Estimated by a model fitted to DFT

ML-estimated r2SCAN gives vacancy-assisted diffusion of substitutional C on B sites in zinc-blende BAs (-2 charge state) a migration barrier of 3.4 eV.

surrogate r2SCAN predicts that diffusion of interstitial Ta in CdTe (neutral) has a migration barrier of 1.1 eV.